# Surrogate-model predictions for materials that may not exist (not simulated directly)

[ML-r²SCAN] As1 Cu1 La1 S2 (Cmc21, #36): A^U = 0.60
[ML-r²SCAN] Ca3 N2 (Pbcn, #60): A^U = 0.30
[ML-r²SCAN] Ba2Bi7Pt (R-3m): A^U = 3.7
[ML-r²SCAN] Li1 Nb1 O5 Si1 (P21/c, #14): A^U = 0.56